Q: What does ML-r²SCAN give for a pair of Fe_Ru and Ru_Fe antisite defects in IrRuFeSc (No. 47) (charge: 0)?
A: The energy required to interchange two atoms on nearby lattice sites is -0.02 eV.

Q: What does ML-r²SCAN give for a pair of Mg_Mo and Mo_Mg antisite defects in magnesium molybdate (MgMoO4) (No. 13) (charge: 0)?
A: The energy required to interchange two atoms on nearby lattice sites is 4.22 eV.

Task: estimate the ML-r²SCAN result for a pair of Mo_B and B_Mo antisite defects in molybdenum diboride (MoB2) (No. 180) (charge: 0).
Answer: energy required to interchange two atoms on nearby lattice sites 6.35 eV

Q: What does ML-r²SCAN give for C and N on each other's sites in C15H18N2O4 (P-1) (charge: 0)?
A: The energy required to interchange two atoms on nearby lattice sites is 1.29 eV.

Q: What does ML-r2SCAN+rVV10 give for a pair of Re_N and N_Re antisite defects in Cs4Re6C4N4S9 (No. 2) (charge: 0)?
A: The energy required to interchange two atoms on nearby lattice sites is 5.17 eV.

Task: estimate the ML-r²SCAN result for a pair of Ag_Al and Al_Ag antisite defects in Ag4Al (No. 87) (charge: 0).
Answer: energy required to interchange two atoms on nearby lattice sites 0.17 eV

Task: estimate the ML-r²SCAN result for Ca and S on each other's sites in Sr4Ca2Hf3O10S2 (P21) (charge: 0).
Answer: energy required to interchange two atoms on nearby lattice sites 7.48 eV

Q: What does ML-r²SCAN give for a pair of Ca_S and S_Ca antisite defects in calcium sulphide (CaS) (No. 131) (charge: 0)?
A: The energy required to interchange two atoms on nearby lattice sites is 8.80 eV.

Task: estimate the ML-r²SCAN result for a pair of Ge_Pt and Pt_Ge antisite defects in PtPuGe (No. 59) (charge: 0).
Answer: energy required to interchange two atoms on nearby lattice sites 1.25 eV

Task: estimate the ML-r²SCAN result for a pair of Ca_Se and Se_Ca antisite defects in CdCaSe2 (No. 129) (charge: 0).
Answer: energy required to interchange two atoms on nearby lattice sites 6.49 eV

Task: estimate the ML-r²SCAN result for Pt and Rh on each other's sites in Mn5Rh4Pt (R-3m) (charge: 0).
Answer: energy required to interchange two atoms on nearby lattice sites -0.01 eV

Task: estimate the ML-r²SCAN result for a pair of Mg_Cd and Cd_Mg antisite defects in Cd5MgAs4 (No. 88) (charge: 0).
Answer: energy required to interchange two atoms on nearby lattice sites 0.24 eV